Calculated results with some random noise added

crystal; symmetry; system; method; remark; result
bixbyite In2O3; Ia-3; C on O's site next to Zr on In's site; approximate HSE06; at or just beyond a band edge in HSE06; E_CBM - E(0/-) -0.08 eV
alpha-quartz silica; -; vacancy–Ge complex (v_Si–Ge_Si); approximate HSE06; "a lower state of Ge_Si–v_Si(+1) may be missing; Ge_Si–v_Si can rearrange into a lower defect"; E_CBM - E(+/0) 6.49 eV
HZO; Pc, No. 7; O–W complex (Oᵢ–W_Hf), ordered alloy; approximate HSE06; -; E_CBM - E(0/-) 2.13 eV
BN; F-43m; interstitial H; approximate HSE06; -; E_CBM - E(+/0) 1.45 eV
IGZO; P2/m, No. 10; vacancy–Al complex (v_Zn–Al_Zn), ordered alloy; approximate HSE06; "the host may rearrange around Al_Zn–v_Zn(+2); a lower state of Al_Zn–v_Zn(+2) may be missing"; E_CBM - E(2+/-) 1.98 eV
cubic diamond (carbon); -; Si–Al complex (Si_C–Al_C); approximate HSE06; -; E_CBM - E(+/0) 2.15 eV
ZrSiO4; I41/amd; vacancy of O next to a vacancy of O; approximate HSE06; -; E_CBM - E(2-/3-) 0.73 eV
corundum (alumina); -; Fe replacing Al (Fe_Al); approximate HSE06; -; E_CBM - E(+/0) 7.08 eV
anatase (titanium dioxide); -; Al replacing Ti (Al_Ti); approximate HSE06; -; E_CBM - E(0/-) 3.49 eV
zinc-blende indium phosphide; -; Ga replacing P (Ga_P); approximate HSE06; -; E_CBM - E(0/-) 0.94 eV
polar orthorhombic hafnium oxide; Pca2₁, No. 29; C–C complex (C_O–C_O); approximate HSE06; a level of C_O–C_O may be missing; E_CBM - E(2-/4-) 0.92 eV